Estimates, from a fitted model

For each compound: ML-estimated static relative permittivity; ML-estimated θ_D [K]; ML-estimated bandgap [eV]; ML-estimated enthalpy of formation from the elements [eV/atom]
TmGaO3, 13.1 486 4.9 -3.15
Ba$_{6}$Zr$_{3}$Zn$_{3}$Ge$_{7}$O$_{29}$, 12.5 381 4.7 -2.71
Na$_{9}$BN$_{4}$, 9.8 368 1.9 -0.31
monoclinic BaP$_{2}$TeO$_{8}$ (P2$_{1}$/c), 10.2 311 4.6 -2.42
monoclinic Ba$_{4}$GdB$_{3}$O$_{10}$ (Cm), 11.9 336 5.5 -3.20
Ba4Dy2Nb5BiO21, 50 384 3.4 -3.12
Cs$_{2}$MgTiO$_{4}$, 9.4 289 5.2 -2.76
ZnRe$_{6}$SiP$_{10}$, 21.0 457 0.53 -0.44
Bi2Sb3IrSe4S6, 61 189 0.8 -0.30
Ba$_{2}$Sr$_{2}$IrO$_{6}$, 16.0 316 0.8 -2.55
Ge$_{2}$Pd$_{3}$N$_{2}$O$_{4}$, 8.7 333 2.0 -0.75
NiFe$_{0.85}$Al$_{1.15}$O$_{4}$, 11.8 660 2.2 -2.31
Sr$_{4}$TbB$_{3}$O$_{10}$, 10.6 409 5.8 -3.25
Si$_{2}$P$_{2}$O, 9.3 448 2.5 -1.02
Er$_{0.9}$Ca$_{0.1}$MnO$_{3}$, 17.6 470 1.4 -3.03
Ba5V2Nb2O15 (P-3m1), 20.7 349 3.2 -3.11
Ba$_{0.7}$Ca$_{0.3}$ZrO$_{3}$, 49.3 534 5.0 -3.68
SrH$_{2}$O$_{2}$, 8.1 337 6.2 -2.01
Co$_{2}$RuS$_{4}$, 15.7 387 0.19 -0.55
Ca0.05Sr0.95HfO3, 27.5 482 6.1 -3.71
monoclinic BeAlSnO$_{4}$(OH) (P2$_{1}$/c), 9.4 659 5.1 -2.46
Sr$_{3}$CaNb$_{2}$O$_{9}$, 32.8 464 3.9 -3.25
GdTeHO$_{5}$, 14.3 398 4.1 -2.10
Sr$_{3}$EuIrO$_{6}$, 13.7 345 1.6 -2.70
Cr$_{3}$MoO$_{13}$Rb$_{2}$Tm$_{3}$, 14.8 430 1.9 -2.84
Ba$_{5}$Nb$_{2}$Sb$_{2}$O$_{15}$, 24.0 398 3.7 -2.85
C$_{3}$N, 4.23 520 2.8 0.19
Mg0.66Fe0.34O, 12.2 691 2.9 -2.53
Sr$_{3}$(TaSe$_{4}$)(TaO$_{4}$), 25.6 236 1.7 -2.45
Na$_{2}$NiSO$_{4}$Br$_{2}$, 5.9 249 3.3 -1.61
La$_{0.99}$Y$_{1.01}$O$_{3}$, 27.0 443 5.7 -3.85
cubic Ba$_{2}$LaSeO$_{6}$ (Fm-3m), 18.7 373 3.8 -2.67